# Machine-learning estimates for known or invented materials

ML-r2SCAN+rVV10 run on AuAsSe (Pca2₁), 300 K finished: phonon frequency below which 50% of the heat is carried = 36.6 cm^-1
ML-DFT-r2SCAN run on LiMgF₃ (Cmcm), 300 K finished: phonon frequency below which 50% of the heat is carried = 117 cm^-1